ML-r²SCAN gives Hf4AlZn3 (space group P63/mmc) a first-moment Debye temperature of 279 K.
ML-r²SCAN gives Mo5O2Ta (space group Pbam, No. 55) an estimated band gap in the presence of spin-orbit coupling of 0.00 eV.
ML-r²SCAN predicts that MgO6Ra2W (space group Fm-3m, No. 225) has a B/G ratio of 1.73.
ML-r²SCAN predicts that Be3Zr2 (space group Cmcm, No. 63) has a lowest unscreened intraband plasma energy over electric-field directions of 2.67 eV.